Throughout this document, values are a machine-learned model's estimates of what the named functional would produce, not calculations or measurements. Some random noise has been added.

For the Au–F complex (Au_i–F_Te) in cubic CdTe, ML-predicted HSE06 hybrid DFT gives the binding energy (positive if they attract) (between neutral defects) as about 1.4 eV.
For Cr in an interstitial position next to B at the Ge position (Cr_i–B_Ge) in α-quartz GeO2, ML-predicted HSE06 hybrid DFT gives the binding energy (positive if they attract) (between neutral defects) as 5.8 eV.
The value we adopt for the ML-predicted HSE06 hybrid DFT complex binding energy (neutral defects, positive = bound) of a complex of a zinc vacancy defect and a tungsten-on-indium substitution in monoclinic indium gallium zinc oxide (InGaZnO4) (P2/m, modeled as an ordered alloy) is 2.7 eV.
The table lists the ML-predicted HSE06 hybrid DFT E$_{bind}$ (> 0 is attractive) for neutral pair from neutral constituents for a palladium–strontium defect pair (Pd$_\text{i}$–Sr$_\text{C}$) in carbon (No. 227) as about 6.5 eV.
